Surrogate-model predictions

cobalt monosilicide (111) deposited on Ta2GaC (0001)
functional: surrogate r2SCAN+rVV10
interfacial work of separation: 5.25 J m⁻²

niobium-tin (110) deposited on YRh2 (110)
functional: surrogate r2SCAN+rVV10
interfacial work of separation: 5.76 J m⁻²

Hf5Ge3 (0001) deposited on YbPd (111)
functional: surrogate r2SCAN+rVV10
interfacial work of separation: 3.79 J m⁻²

zirconium dihydride (101) deposited on ScAlCO (01-12)
functional: surrogate r2SCAN+rVV10
remark: this method failed a lab check: work of separation
interfacial work of separation: 1.21 J m⁻²

technetium (0001) deposited on cadmium chloride (0001)
functional: surrogate r2SCAN+rVV10
remark: this method failed a lab check: work of separation
interfacial work of separation: 0.56 J m⁻²

TiN(001) on Si3N4(0001) (β-silicon nitride structure)
functional: surrogate r2SCAN+rVV10
remark: this method failed its lab check
interfacial work of separation: 1.7 J m⁻²

Pm-3m FeCo(110) on P21/c Pt5Se4(001)
functional: surrogate r2SCAN+rVV10
interfacial work of separation: 2.42 J m⁻²

I4/mmm TiAl3(001) on Pnma Sb2Se3(100)
functional: surrogate r2SCAN+rVV10
remark: this method failed a lab check: work of separation
interfacial work of separation: 1.81 J m⁻²

Fd-3m PrPt2(100) on Fm-3m NdTe(100)
functional: surrogate r2SCAN+rVV10
interfacial work of separation: 1.8 J m⁻²

Ce(111) on KBr(001) (rock salt structure)
functional: surrogate r2SCAN+rVV10
remark: this method failed a lab check: a work of adhesion's change between two substrates
interfacial work of separation: 0.43 J m⁻²

rutile-type tin dioxide (100)–zinc (0001) interface
functional: surrogate r2SCAN+rVV10
remark: this method failed a lab check: a work of adhesion's change between two substrates
interfacial work of separation: 0.85 J m⁻²

hafnium nitride (100) deposited on YPd3 (110)
functional: surrogate r2SCAN+rVV10
interfacial work of separation: 2.84 J m⁻²

Pnnm CrB4(001) on I-42m V3S(101)
functional: surrogate r2SCAN+rVV10
interfacial work of separation: 4.46 J m⁻²

arsenic trisulfide (010) deposited on calcium metaborate (001)
functional: surrogate r2SCAN+rVV10
interfacial work of separation: 0.33 J m⁻²

R-3m Ti5Al2C3(0001) on Pnma TcP3(100)
functional: surrogate r2SCAN+rVV10
remark: this method failed a lab check: work of separation
interfacial work of separation: 4.95 J m⁻²

praseodymium oxyiodide (001) deposited on SrZn2P2 (10-11)
functional: surrogate r2SCAN+rVV10
interfacial work of separation: 0.25 J m⁻²

Pm (0001) deposited on BeO2H2 (001)
functional: surrogate r2SCAN+rVV10
remark: this method failed a lab check: work of separation
interfacial work of separation: 0.88 J m⁻²

ytterbium (100) deposited on cesium hexachloroplumbate(IV) (100)
functional: surrogate r2SCAN+rVV10
remark: this method failed a lab check: work of separation
interfacial work of separation: 1.98 J m⁻²

niobium arsenide (103) deposited on pentatitanium trisilicide (10-10)
functional: surrogate r2SCAN+rVV10
interfacial work of separation: 3.41 J m⁻²

aluminum (110) deposited on cadmium tin arsenide (110)
functional: surrogate r2SCAN+rVV10
remark: this method failed a lab check: work of separation
interfacial work of separation: 1.04 J m⁻²

palladium (100) deposited on boron arsenide (100)
functional: surrogate r2SCAN+rVV10
remark: this method failed a lab check: work of separation
interfacial work of separation: 3.6 J m⁻²

cubic perovskite-type potassium magnesium fluoride (110)–niobium (110) interface
functional: surrogate r2SCAN+rVV10
remark: this method failed a lab check: a work of adhesion's change between two substrates
interfacial work of separation: 0.74 J m⁻²

B-type pentoxide-type tantalum pentoxide (111)–lead (001) interface
functional: surrogate r2SCAN+rVV10
remark: this method failed a lab check: a work of adhesion's change between two substrates
interfacial work of separation: 0.4 J m⁻²

R-3c LaAlO3(10-14) on P31c Si3N4(10-10)
functional: surrogate r2SCAN+rVV10
interfacial work of separation: 3.04 J m⁻²